{"compound": "ScZr2Ni3", "space_group": "P4/mmm", "method": "ML-r²SCAN", "resistivity times mean free path along worst axis [×10⁻¹⁶ Ω m²]": 13}
{"compound": "FeSn4", "space_group": "I4/mmm", "method": "ML-r²SCAN", "resistivity times mean free path along worst axis [×10⁻¹⁶ Ω m²]": 17}
{"compound": "Pd5Zn", "space_group": "Cmmm", "method": "ML-r²SCAN", "resistivity times mean free path along worst axis [×10⁻¹⁶ Ω m²]": 10}
{"compound": "Rh4LaNa3O12", "space_group": "Pm, monoclinic", "method": "ML-r²SCAN+U", "resistivity times mean free path along worst axis [×10⁻¹⁶ Ω m²]": 63}
{"compound": "Nb2TaMg", "space_group": "P4/nmm, tetragonal", "method": "ML-r²SCAN", "resistivity times mean free path along worst axis [×10⁻¹⁶ Ω m²]": 19}
{"compound": "WSi12", "space_group": "Cm, monoclinic", "method": "ML-r²SCAN", "resistivity times mean free path along worst axis [×10⁻¹⁶ Ω m²]": 193}
{"compound": "Sr3Zn3Bi", "space_group": "P63/m", "method": "ML-r²SCAN", "resistivity times mean free path along worst axis [×10⁻¹⁶ Ω m²]": 121}
{"compound": "Pd3C2Ge2", "space_group": "C2/m, monoclinic", "method": "ML-r²SCAN", "resistivity times mean free path along worst axis [×10⁻¹⁶ Ω m²]": 27}
{"compound": "Ga2InAg5Y2", "space_group": "P4/mbm, tetragonal", "method": "ML-r²SCAN", "resistivity times mean free path along worst axis [×10⁻¹⁶ Ω m²]": 22}
{"compound": "Zn15Cu2Ba2", "space_group": "R-3m, rhombohedral", "method": "ML-r²SCAN", "resistivity times mean free path along worst axis [×10⁻¹⁶ Ω m²]": 19}
{"compound": "Cu2Ni3", "space_group": "R-3m, rhombohedral", "method": "ML-r²SCAN", "resistivity times mean free path along worst axis [×10⁻¹⁶ Ω m²]": 10}
{"compound": "Cu4Zn8Mg12Sr3Ge2", "space_group": "Fmm2, orthorhombic", "method": "ML-r²SCAN", "resistivity times mean free path along worst axis [×10⁻¹⁶ Ω m²]": 31}
{"compound": "Zr6Zn5In", "space_group": "Immm", "method": "ML-r²SCAN", "resistivity times mean free path along worst axis [×10⁻¹⁶ Ω m²]": 27}
{"compound": "AlSc2Si3", "space_group": "Amm2, orthorhombic", "method": "ML-r²SCAN", "resistivity times mean free path along worst axis [×10⁻¹⁶ Ω m²]": 28}
{"compound": "Te2Ir", "space_group": "I4/mmm, tetragonal", "method": "ML-r²SCAN", "resistivity times mean free path along worst axis [×10⁻¹⁶ Ω m²]": 25}
{"compound": "Zn3NiAl3Si2", "space_group": "P-62m", "method": "ML-r²SCAN", "resistivity times mean free path along worst axis [×10⁻¹⁶ Ω m²]": 25}
{"compound": "LuCoC2", "space_group": "Amm2", "method": "ML-r²SCAN", "resistivity times mean free path along worst axis [×10⁻¹⁶ Ω m²]": 39}
{"compound": "CaNi2BAl", "space_group": "I-4m2", "method": "ML-r²SCAN", "resistivity times mean free path along worst axis [×10⁻¹⁶ Ω m²]": 17}
{"compound": "GaAu2Mg7", "space_group": "P3m1, trigonal", "method": "ML-r²SCAN", "resistivity times mean free path along worst axis [×10⁻¹⁶ Ω m²]": 19}
{"compound": "Sn25Zn18V12Mg5", "space_group": "I-4m2, tetragonal", "method": "ML-r²SCAN", "resistivity times mean free path along worst axis [×10⁻¹⁶ Ω m²]": 116}
{"compound": "Ba7GaSi14Ni14Sb2Rh2", "space_group": "P4mm, tetragonal", "method": "ML-r²SCAN", "resistivity times mean free path along worst axis [×10⁻¹⁶ Ω m²]": 84}
{"compound": "AlMg5Si2", "space_group": "I4/mmm, tetragonal", "method": "ML-r²SCAN", "resistivity times mean free path along worst axis [×10⁻¹⁶ Ω m²]": 14}
{"compound": "CdPd6Ni2", "space_group": "P42/mnm, tetragonal", "method": "ML-r²SCAN", "resistivity times mean free path along worst axis [×10⁻¹⁶ Ω m²]": 15}
{"compound": "In4Ag6Y", "space_group": "P-6, hexagonal", "method": "ML-r²SCAN", "resistivity times mean free path along worst axis [×10⁻¹⁶ Ω m²]": 20}